These calculated values have been blurred a little, so none is exact.

We consider an interfacial P_Ge or P_Si defect in the Ge/Si(111) heterostructure (at a coverage of 1.95 × 10¹⁴ atoms cm⁻²), for which the approximate DFT-r2SCAN partition energy (inside Ge less inside Si) is 0.36 eV.
Our approximate DFT-HSE06 estimate of the partition energy (inside Ge less inside Si) for an interfacial N_Ge or N_Si defect in the Ge/Si(001) heterostructure (at a coverage of 1.69 × 10¹⁴ atoms cm⁻²) (remark: another sort of site lies lower) is about 0.44 eV.
If you need the partition energy (inside Si0.5Ge0.5 less inside Si) for Tl replacing Ge or Si at the interface between Si0.5Ge0.5 and the Si(110) substrate (at a coverage of 1.19 × 10¹⁴ atoms cm⁻²) (remark: the alloy is an ordered stand-in), approximate DFT-r2SCAN gives -0.19 eV.
Q: What is the approximate DFT-r2SCAN partition energy (inside In0.5Ga0.5As less inside InP) for Al in place of Ga or In at the interface of In0.5Ga0.5As on InP(001) (1.43×10¹⁴ per cm²)? A: 0.1 eV.
Property: partition energy (inside Si0.5Ge0.5 less inside Si); system: Te replacing Ge or Si at the interface between Si0.5Ge0.5 and the Si(001) substrate (at a coverage of 1.69 × 10¹⁴ atoms cm⁻²) (remark: the alloy is an ordered stand-in); approximate DFT-HSE06 value: 0.09 eV.
For interfacial Ge occupying Ga or In lattice sites in the In0.25Ga0.75As/GaAs(001) heterostructure (at a coverage of 1.56 × 10¹⁴ atoms cm⁻²), approximate DFT-HSE06 gives the partition energy (inside In0.25Ga0.75As less inside GaAs) as about -0.04 eV.
Turning to Li as an interstitial at the interface of Si on Si0.75Ge0.25(001) (1.66×10¹⁴ per cm²) (remark: the alloy is an ordered stand-in), the approximate DFT-HSE06 partition energy (inside Si less inside Si0.75Ge0.25) amounts to about 0.02 eV.
When interstitial Cl at the In0.5Al0.5As/In0.5Ga0.5As(001) interface (at a coverage of 1.44 × 10¹⁴ atoms cm⁻²) is treated with approximate DFT-r2SCAN, the partition energy (inside In0.5Al0.5As less inside In0.5Ga0.5As) is -0.12 eV.
For Zn in place of Al, Ga or In at the interface of In0.5Al0.5As on In0.5Ga0.5As(001) (1.44×10¹⁴ per cm²), the partition energy (inside In0.5Al0.5As less inside In0.5Ga0.5As) at the approximate DFT-HSE06 level of theory is about 0.25 eV.
Going by approximate DFT-HSE06, the partition energy (inside Ge less inside Si0.25Ge0.75) for O as an interstitial at the interface of Ge on Si0.25Ge0.75(001) (1.59×10¹⁴ per cm²) (remark: the alloy is an ordered stand-in) should be 1.87 eV.
Estimated partition energy (inside Si0.75Ge0.25 less inside Si) for Se replacing Ge or Si at the interface between Si0.75Ge0.25 and the Si(001) substrate (at a coverage of 1.69 × 10¹⁴ atoms cm⁻²) (remark: the alloy is an ordered stand-in) (approximate DFT-HSE06): about 0.0 eV.
Using approximate DFT-r2SCAN, we find that the partition energy (inside Ge less inside Si) for an interfacial N_Ge or N_Si defect in the Ge/Si(110) heterostructure (at a coverage of 1.59 × 10¹⁴ atoms cm⁻²) (remark: another sort of site lies lower) is about 0.4 eV.
If you need the partition energy (inside In0.5Ga0.5As less inside InP) for F as an interstitial at the interface of In0.5Ga0.5As on InP(001) (1.43×10¹⁴ per cm²), approximate DFT-r2SCAN gives about 0.07 eV.
With the approximate DFT-r2SCAN functional, the partition energy (inside Ge less inside Si) for an interfacial Mg_Ge or Mg_Si defect in the Ge/Si(110) heterostructure (at a coverage of 1.59 × 10¹⁴ atoms cm⁻²) works out to about -1.13 eV.
